Estimated by a model fitted to DFT

Calculations on Pm-3m SrMg(110) on I-42d MgSiAs2(100) with surrogate r2SCAN+rVV10 (remark: this method failed a lab check: work of separation) yield a work of separation W_sep of 1.85 J m⁻².

With surrogate r2SCAN+rVV10, we obtain for the Co (0001)/Zr-ended SrZrO3 (010) (orthorhombic perovskite structure) interface (remark: this method failed a lab check: a work of adhesion's change between two substrates) a work of separation W_sep of 1.55 J m⁻².

With surrogate r2SCAN+rVV10, we obtain for the cubic GaN (110)/trigonal BeF2 (10-11) interface a work of separation W_sep of 1.02 J m⁻².

Calculations on the hexagonal WN (0001)/orthorhombic BaI2 (001) interface with surrogate r2SCAN+rVV10 (remark: this method failed a lab check: work of separation) yield a work of separation W_sep of 0.81 J m⁻².

Calculations on the orthorhombic W2C (101)/CrB-type TaB (001) interface with surrogate r2SCAN+rVV10 yield a work of separation W_sep of 5.31 J m⁻².

Calculations on the cubic TaIr3 (100)/hexagonal AuSn (10-10) interface with surrogate r2SCAN+rVV10 yield a work of separation W_sep of 3.17 J m⁻².

With surrogate r2SCAN+rVV10, we obtain for the tetragonal Zr2Ni (110)/L12 NbRh3 (111) interface a work of separation W_sep of 4.94 J m⁻².

With surrogate r2SCAN+rVV10, we obtain for the orthorhombic Co2Si (001)/cubic MgRh2O4 (110) interface (remark: this method failed a lab check: work of separation) a work of separation W_sep of 3.33 J m⁻².

With surrogate r2SCAN+rVV10, we obtain for Pm-3m ErMg(110) on Cmcm YGe3(010) a work of separation W_sep of 2.79 J m⁻².

With surrogate r2SCAN+rVV10, we obtain for the CsCl-type ThTe (110)/orthorhombic CsO (011) interface (remark: this method failed a lab check: work of separation) a work of separation W_sep of 0.29 J m⁻².

Calculations on the hexagonal Pt2Ge (10-10)/hexagonal Hf2S (0001) interface with surrogate r2SCAN+rVV10 yield a work of separation W_sep of 4.9 J m⁻².

Calculations on Pm-3m LaPd3(111) on P63/mmc MoTe2(0001) with surrogate r2SCAN+rVV10 (remark: this method failed a lab check: work of separation) yield a work of separation W_sep of 1.28 J m⁻².

With surrogate r2SCAN+rVV10, we obtain for the cubic Cu3VS4 (110)/orthorhombic BaNb2O6 (010) interface a work of separation W_sep of 0.67 J m⁻².

Calculations on the cubic TiN (100)/half-Heusler DyNiSb (100) interface with surrogate r2SCAN+rVV10 (remark: this method failed a lab check: work of separation) yield a work of separation W_sep of 1.65 J m⁻².

With surrogate r2SCAN+rVV10, we obtain for the orthorhombic Ag3Sn (001)/rock-salt InTe (100) interface a work of separation W_sep of 0.86 J m⁻².

With surrogate r2SCAN+rVV10, we obtain for the SiC (110) [F-43m]/tetragonal CuGaTe2 (110) interface a work of separation W_sep of 1.49 J m⁻².

Calculations on the fcc Pt (111)/NaCl-type HoS (100) interface with surrogate r2SCAN+rVV10 yield a work of separation W_sep of 2.92 J m⁻².

Calculations on the orthorhombic Ag2SiO3 (010)/hexagonal WS2 (0001) interface with surrogate r2SCAN+rVV10 yield a work of separation W_sep of 0.37 J m⁻².

With surrogate r2SCAN+rVV10, we obtain for the monoclinic Nb6C5 (110)/tetragonal Ti5Se4 (110) interface a work of separation W_sep of 2.01 J m⁻².

With surrogate r2SCAN+rVV10, we obtain for the hexagonal Zn (0001)/rutile IrO2 (100) interface a work of separation W_sep of 2.35 J m⁻².

Calculations on the Ce (001)/B-ended MoB2 (0001) (rhombohedral MoB2 structure) interface with surrogate r2SCAN+rVV10 (remark: this method has passed no lab check, and failed one on pairs that react) yield a work of separation W_sep of 4.17 J m⁻².

Calculations on the cubic Ir (111)/fcc Pd (100) interface with surrogate r2SCAN+rVV10 yield a work of separation W_sep of 4.27 J m⁻².

Calculations on the Hf (0001)/TiB (210) (FeB structure) interface with surrogate r2SCAN+rVV10 (remark: this method has passed no lab check, and failed one on pairs that react) yield a work of separation W_sep of 3.94 J m⁻².

With surrogate r2SCAN+rVV10, we obtain for the PbFCl-type BaHCl (001)/cubic In2O3 (100) interface a work of separation W_sep of 0.86 J m⁻².

Calculations on the cubic Mo3Ge (100)/cubic SrTe (100) interface with surrogate r2SCAN+rVV10 (remark: this method failed a lab check: work of separation) yield a work of separation W_sep of 1.31 J m⁻².

With surrogate r2SCAN+rVV10, we obtain for Fm-3m ZrN(100) on Fm-3m CdF2(111) (remark: this method failed a lab check: work of separation) a work of separation W_sep of 1.92 J m⁻².

With surrogate r2SCAN+rVV10, we obtain for the rhombohedral PtTe (0001)/tetragonal Ti3Ge (110) interface a work of separation W_sep of 1.75 J m⁻².

With surrogate r2SCAN+rVV10, we obtain for Im-3m Cr(111) on P63/mmc SrCuAs(0001) (remark: this method failed a lab check: work of separation) a work of separation W_sep of 1.7 J m⁻².

With surrogate r2SCAN+rVV10, we obtain for the fcc Au (110)/cubic NbN (100) interface a work of separation W_sep of 1.77 J m⁻².

Calculations on the cubic TaIr3 (111)/hexagonal WC (10-10) interface with surrogate r2SCAN+rVV10 yield a work of separation W_sep of 5.1 J m⁻².

Calculations on the tetragonal MnIr (112)/cubic MgPd (111) interface with surrogate r2SCAN+rVV10 yield a work of separation W_sep of 3.54 J m⁻².

Calculations on the Nb (110)/Mg-ended MgB2 (0001) (aluminium diboride structure) interface with surrogate r2SCAN+rVV10 (remark: this method has passed no lab check, and failed one on pairs that react) yield a work of separation W_sep of 2.86 J m⁻².